Machine-learning estimates, not calculations

1. LiPd(10-10) [P-6m2] deposited on Zr$_3$O(10-11) [R-3c]: estimated r2SCAN+rVV10 work of separation 3.14 J/m²
2. NiB(010) [Cmcm] deposited on FePt(001) [P4/mmm]: estimated r2SCAN+rVV10 work of separation 4.61 J/m²
3. Pb(001) on Mo-ended MoB2(0001) (rhombohedral MoB2 structure): estimated r2SCAN+rVV10 (remark: this method has passed no lab check, and failed one on pairs that react) work of separation 2.36 J/m²
4. YSi(111) [Cmcm] deposited on In(110) [I4/mmm]: estimated r2SCAN+rVV10 work of separation 1.39 J/m²
5. MoP(10-11) [P-6m2] deposited on PdCu$_3$(110) [Pm-3m]: estimated r2SCAN+rVV10 work of separation 3.17 J/m²
6. BaHfN$_2$(001) [P4/nmm] deposited on TiCoSb(100) [F-43m]: estimated r2SCAN+rVV10 work of separation 1.74 J/m²
7. PtTe(0001) [R-3m] deposited on MgBr$_2$(0001) [P-3m1]: estimated r2SCAN+rVV10 (remark: this method failed a lab check: work of separation) work of separation 0.25 J/m²
8. Ba$_2$OTe(001) [P4/nmm] deposited on Bi$_{12}$SiO$_{20}$(100) [I23]: estimated r2SCAN+rVV10 work of separation 0.62 J/m²
9. Immm V3B4(110) on Pa-3 RuTe2(100): estimated r2SCAN+rVV10 (remark: this method failed a lab check: work of separation) work of separation 1.69 J/m²
10. V$_6$Si$_5$(010) [Ibam] deposited on Cs$_2$ZrCl$_6$(100) [Fm-3m]: estimated r2SCAN+rVV10 (remark: this method failed a lab check: work of separation) work of separation 0.29 J/m²
11. Zr$_5$Al$_3$C(10-10) [P6$_3$/mcm] deposited on Tb(10-11) [P6$_3$/mmc]: estimated r2SCAN+rVV10 work of separation 2.49 J/m²
12. Im-3m Fe(110) on Pm-3m TmMg(100): estimated r2SCAN+rVV10 work of separation 3.15 J/m²
13. Mg$_4$Ta$_2$O$_9$(0001) [P-3c1] deposited on SrO(100) [Fm-3m]: estimated r2SCAN+rVV10 work of separation 1.29 J/m²
14. YPt$_3$(100) [Pm-3m] deposited on Mo(110) [Im-3m]: estimated r2SCAN+rVV10 work of separation 5 J/m²
15. Fm-3m Ca(100) on F-43m ScAuSn(100): estimated r2SCAN+rVV10 (remark: this method failed a lab check: work of separation) work of separation 1.84 J/m²
16. hexagonal Si3N4(10-10)/rhombohedral RbLaS2(0001): estimated r2SCAN+rVV10 work of separation 0.65 J/m²
17. LaNi$_2$(111) [Fd-3m] deposited on C(0001) [P6$_3$/mmc]: estimated r2SCAN+rVV10 work of separation 1.08 J/m²
18. PdTe(10-11) [P6$_3$/mmc] deposited on AgBr(111) [Fm-3m]: estimated r2SCAN+rVV10 (remark: this method failed a lab check: work of separation) work of separation 0.77 J/m²
19. Cu(111) bonded to Mg-terminated KMgF$_3$(001): estimated r2SCAN+rVV10 (remark: this method failed a lab check: a work of adhesion's change between two substrates) work of separation 0.47 J/m²
20. P21/c MoO2(100) on P-3m1 ZrS2(0001): estimated r2SCAN+rVV10 (remark: this method failed a lab check: work of separation) work of separation 0.53 J/m²
21. BaCu$_2$O$_2$(100) [I4$_1$/amd] deposited on YScO$_3$(110) [Pnma]: estimated r2SCAN+rVV10 work of separation 1.67 J/m²
22. Bi$_4$Se$_3$(0001) [R-3m] deposited on Zr$_2$Se(010) [Pnnm]: estimated r2SCAN+rVV10 work of separation 2.24 J/m²
23. I41md NbAs(001) on Fm-3m Cu(111): estimated r2SCAN+rVV10 work of separation 4.01 J/m²
24. InTe(100) [Fm-3m] deposited on CsS(101) [Immm]: estimated r2SCAN+rVV10 (remark: this method failed a lab check: work of separation) work of separation 0.29 J/m²